# A fitted model's guesses for real and hypothetical materials

formula, space group, system, theory, remark, result
Sc₆Mg₂O, P6̄2m, -, ML-r2SCAN, -, formation energy from the elements -0.67 eV atom⁻¹
P-3m1 Ta2C(10-10) on P63/mmc GaS(0001), -, -, ML-r²SCAN+rVV10 with HSE06 band edges, this method failed a lab check, Schottky barrier height for electrons 1.13 eV
BaSr₂F₆, I4/mmm, "S_F defect, optimal growth conditions for forming the defect", ML-r²SCAN with HSE06 band edges, further charges may be stable, defect formation energy E^f for a mid-gap Fermi level 3.19 eV
a-Ho₂O₃/Si, -, -, ML-r²SCAN with hybrid band edges, a learned potential made the glass; this method failed a lab check; 4f levels left out, conduction band offset (Ho₂O₃ minus Si) 1.48 eV